Surrogate-model predictions for real and hypothetical materials (not first-principles results):

At the ML-HSE06 with spin-orbit coupling where it matters, over all directions level, monoclinic ordered Ba0.5Sr0.5PtO3 (P21/m, monoclinic) (carriers: electrons) shows a mean electron effective mass of 2.5 m_e.
At the ML-r2SCAN level, cubic Cs4H3I (Fm-3m, cubic) shows a mean lattice thermal conductivity with one isotope of each element at 300 K by the Boltzmann equation in r2SCAN of 0.8 W/(m K).
According to ML-r2SCAN+rVV10, a (010)-oriented surface of monoclinic Sn3OSe2 (P21/c, monoclinic) has an ionization energy of 4.8 eV.
At the ML-r2SCAN+U level, cubic Ag3Ga3W2O12 (Ia-3d, cubic) shows a hole mass of 7 m_e.
According to ML-r2SCAN+rVV10, orthorhombic La5Zn2O2 (Ima2, orthorhombic) has a shear modulus of 19 GPa.
According to ML-r2SCAN, a (100)-oriented surface of orthorhombic InGa2As3 (Cmc21, orthorhombic) (from the bulk band edges) has an ionization energy of 5.1 eV.
At the ML-r2SCAN+rVV10 level, amorphous Ni72Ti28 oxide (remark: a learned potential made the glass) shows a Young's modulus of 114 GPa.
According to ML-r2SCAN, a dilute Nb solute in Zr (P63/mmc) has a heat of solution from its element of 0.7 eV.